Values estimated by a neural network for known or invented materials.

We ran ML-r²SCAN on Zr$_2$TaC$_2$ (#12) and found that its bulk resistivity at room temperature is 23.8 micro-ohm cm.
When a tetragonal RuO$_2$(101) contact on cubic LiCl(100) is calculated with ML-r2SCAN+rVV10 with HSE06 band edges (remark: this method failed a lab check), the barrier height Φ$_{Bn}$ is 4.76 eV.
When the Ba$_{0.5}$Pb$_{0.5}$Hf$_{0.75}$Ge$_{0.25}$O$_3$/SrZrO$_3$ interface (substrate: BaHf$_{0.5}$Ti$_{0.5}$O$_3$(001)) is calculated with an ML model of a dielectric-dependent hybrid with spin–orbit coupling (remark: this method failed a lab check), the valence band discontinuity ΔE$_v$ (positive if higher in the first layer) is 0.85 eV.
When In3Ir (P63/m) is calculated with ML-r²SCAN (remark: without LO-TO splitting), the highest phonon wavenumber at q = 0 (without LO–TO splitting) is 188 1/cm.
We ran ML-r2SCAN+rVV10 on Na$_3$PaS$_4$ (#65) and found that its effective mass of electrons is 9.5 mₑ.
We ran ML-r2SCAN+rVV10 on hexagonal MoS$_2$(0001) on top of hexagonal Ti$_5$Si$_3$(0001) (remark: this method failed a lab check) and found that its work of interfacial separation is 1.81 J m-2.
We ran ML-HSE on Cs$_{10}$Rb$_5$S$_6$F$_3$ (#56) and found that its estimated band gap is 3.14 eV.
When Te$_{56}$Se$_{35}$Ga$_9$ glass is calculated with ML-r2SCAN with HSE06's shift (remark: a learned potential made the glass; this method failed a lab check), the estimated optical band gap E$_g$ from the Tauc plot is 0.67 eV.
We ran ML-HSE on F on the Se site in sulvanite-type copper vanadium selenide (remark: further charges may be stable) and found that its donor level (1+/0) above E$_v$ is 0.21 eV.
When migration of the O interstitial in BaNiO2 (Cmcm, #63) (ion charge: -2, path: the easiest) is calculated with ML-r2SCAN+U on a learned potential's paths, the activation barrier for hopping is 1.44 eV.
We ran ML-r2SCAN with HSE06 band edges on Hf on the Y site in Y$_3$BiO$_3$ (#12) (at the chemical potential limit most favorable to the defect) (remark: further charges may be stable) and found that its energy of defect formation with the Fermi level at the gap centre is 0.92 eV.
We ran an ML model of a learned potential on amorphous Si19Sb9Se33S39 and found that its dens. is 2.94 g/cm³.
When CuAuTa2Se5 (Pm) is calculated with ML-HSE, the estimated band gap is 0.00 eV.
When monolayer SnSe on Co(10-10) is calculated with ML-r2SCAN+rVV10 with HSE06 band edges (remark: this method failed a lab check), the barrier height Φ$_{Bn}$ is 0.52 eV.
We ran ML-r²SCAN on Al$_2$O$_3$ covered by GaZn (remark: a learned potential made the glass; this method failed a lab check) and found that its effective work function is 3.88 eV.
We ran ML-r2SCAN+rVV10 on Ag2MgWSe4 (Pmn21) and found that its average lattice thermal conductivity κ$_L$ at 300 K without isotope scattering (Boltzmann transport equation, r2SCAN) is 0.63 W/(m K).
When Mg$_{18}$SiGe$_6$C$_4$ (#71) is calculated with ML-r²SCAN, the static dielectric constant κ is 31.6.
When Al0.0625Ga0.9375As0.125Sb0.875/Si0.40625Ge0.59375 on InAs(001) is calculated with ML-HSE06 with spin–orbit coupling (remark: this method failed a lab check), the conduction band discontinuity ΔE$_c$ (positive if higher in the second layer) is -0.60 eV.
We ran ML-HSE on cobalt silicofluoride (#148) and found that its high-frequency dielectric constant is 2.09.
When Ti2AsTe (P-6m2) is calculated with ML-r²SCAN, the Drude plasma energy ħΩ_p is 2.64 eV.
When the β-Ga$_{1.25}$Al$_{0.75}$O$_3$/β-AlGaO$_3$ interface (substrate: β-Al$_{1.5}$In$_{0.5}$O$_3$(−201)) is calculated with an ML model of a dielectric-dependent hybrid with spin–orbit coupling (remark: this method failed a lab check), the valence band discontinuity ΔE$_v$ (positive if higher in the first layer) is 0.07 eV.
When NiCoPdS$_4$ (#74) is calculated with ML-r²SCAN, the estimated band gap is 0.00 eV.
We ran ML-r2SCAN+rVV10 on GaCdIn2 (I4/mmm) and found that its bulk modulus B$_0$ is 49.9 GPa.
We ran ML-r2SCAN+rVV10 with HSE06 band edges on orthorhombic SrHfO$_3$(010)/trigonal CaZn$_2$P$_2$(10-11) and found that its valence band discontinuity ΔE$_v$ (positive if higher in the film) is -3.54 eV.